Surrogate-model predictions

Compound; Functional; Remark; Work of separation [J m-2]
film of Cu(001) on rock salt-structured ZrC(001); surrogate r²SCAN+rVV10; this method has passed no lab check, and failed one on pairs that react; 2.45
hexagonal close-packed Os(0001)/body-centered cubic Nb(111) interface; surrogate r²SCAN+rVV10; -; 4.8
monoclinic Ta₂Se₃(101̄)/hexagonal MgB₂(101̄1) interface; surrogate r²SCAN+rVV10; -; 0.95
face-centered cubic Ni(100)/cubic RhSi(100) interface; surrogate r²SCAN+rVV10; -; 4.6
α-W(111)/CrB-type NiB(010) interface; surrogate r²SCAN+rVV10; -; 4.09
cubic TmAu(110)/cubic CdS(110) interface; surrogate r²SCAN+rVV10; this method failed a lab check: work of separation; 1.62
α-Ta(110)/β-Li₃Sb(110) interface; surrogate r²SCAN+rVV10; this method failed a lab check: work of separation; 2.24
tetragonal CuAl₂(110)/hexagonal close-packed Os(0001) interface; surrogate r²SCAN+rVV10; -; 4.62
hexagonal NiSb(101̄0)/rhombohedral Ba₂NF(101̄4) interface; surrogate r²SCAN+rVV10; this method failed a lab check: work of separation; 1.33
cubic LaP(100)/layered perovskite Ca₃Ti₂O₇(100) interface; surrogate r²SCAN+rVV10; -; 0.66
C11b TaNi₂(001)/cubic TlBr(100) interface; surrogate r²SCAN+rVV10; this method failed a lab check: work of separation; 0.82
hexagonal Co(0001)/hexagonal BaAgSb(101̄2) interface; surrogate r²SCAN+rVV10; this method failed a lab check: work of separation; 1.74
tetragonal Ga₂AsP(112) [zincblende (110)]/cubic SiGe(110) interface; surrogate r²SCAN+rVV10; -; 2.5
cubic ZrIr₃(111)/cubic FeNi₃(111) interface; surrogate r²SCAN+rVV10; -; 4.47
rutile-type RuO₂(110)/cubic CsCl(110) interface; surrogate r²SCAN+rVV10; this method failed a lab check: work of separation; 0.68
tetragonal V₈N(100)/tetragonal BaNb₄O₆(001) interface; surrogate r²SCAN+rVV10; -; 2.69
B2 LiTl(100)/monoclinic NbAs₂(201̄) interface; surrogate r²SCAN+rVV10; -; 1.85
cubic ScB₁₂(110)/monoclinic ZrSe₃(001) interface; surrogate r²SCAN+rVV10; this method failed a lab check: work of separation; 1.36
film of Al₃Sc(111) on calcite-structured CaCO₃(101̄4); surrogate r²SCAN+rVV10; this method failed a lab check: a work of adhesion's change between two substrates; 0.71
tetragonal Pt₃Ge(101)/orthorhombic Si₂CN₄(100) interface; surrogate r²SCAN+rVV10; this method failed a lab check: work of separation; 1.51
Pnnm PtGe2(110) on I4/mmm TiAl3(001); surrogate r²SCAN+rVV10; -; 2.62
tetragonal InGaP₂(001) [zincblende (100)]/cubic IrP₃(100) interface; surrogate r²SCAN+rVV10; -; 1.5
monoclinic Sr₂Ru₃O₁₀(101̄)/cubic KZnF₃(100) interface; surrogate r²SCAN+rVV10; this method failed a lab check: work of separation; 1.07
Pm-3m LaMg(100) on Pnma SrHfO3(101); surrogate r²SCAN+rVV10; this method failed a lab check: work of separation; 2.28